# Neural-network predictions for possibly hypothetical materials (not first-principles results)

orthorhombic Y<sub>6</sub>RhZn<sub>5</sub> [Immm, no. 71]; ML-r2SCAN; Fermi velocity v<sub>F</sub> (rms) 3.75 ×10⁵ m/s
monoclinic Zr<sub>2</sub>Ta<sub>2</sub>GaFeAg [P2<sub>1</sub>/m, no. 11]; ML-r2SCAN; Fermi velocity v<sub>F</sub> (rms) 2.57 ×10⁵ m/s
cubic LiTm<sub>2</sub>S<sub>4</sub> [Fd-3m, no. 227]; ML-r2SCAN; Fermi velocity v<sub>F</sub> (rms) 2.35 ×10⁵ m/s
orthorhombic Sr<sub>6</sub>Y<sub>3</sub>Zn<sub>11</sub>Rh<sub>5</sub> [Amm2, no. 38]; ML-r2SCAN; Fermi velocity v<sub>F</sub> (rms) 3.77 ×10⁵ m/s
hexagonal MgMn<sub>3</sub>N<sub>2</sub> [P6<sub>3</sub>/mmc, no. 194]; ML-r2SCAN; Fermi velocity v<sub>F</sub> (rms) 2.93 ×10⁵ m/s
NaLa4N5 [C2/m]; ML-r2SCAN; Fermi velocity v<sub>F</sub> (rms) 1.91 ×10⁵ m/s
hexagonal Ba<sub>2</sub>Pd<sub>2</sub>Al [P6<sub>3</sub>/mmc, no. 194]; ML-r2SCAN; Fermi velocity v<sub>F</sub> (rms) 4.50 ×10⁵ m/s
cubic SnRhNiZn [F-43m, no. 216]; ML-r2SCAN; Fermi velocity v<sub>F</sub> (rms) 5.78 ×10⁵ m/s
Ca2RhGa2 [P4/mbm]; ML-r2SCAN; Fermi velocity v<sub>F</sub> (rms) 4.77 ×10⁵ m/s
tetragonal Hf<sub>2</sub>GaSbP<sub>2</sub> [P-4m2, no. 115]; ML-r2SCAN+rVV10; Fermi velocity v<sub>F</sub> (rms) 6.75 ×10⁵ m/s
orthorhombic SrAu<sub>4</sub>Si<sub>2</sub> [Cmmm, no. 65]; ML-r2SCAN; Fermi velocity v<sub>F</sub> (rms) 9.2 ×10⁵ m/s
cubic TiPdRhIn [F-43m, no. 216]; ML-r2SCAN; Fermi velocity v<sub>F</sub> (rms) 3.53 ×10⁵ m/s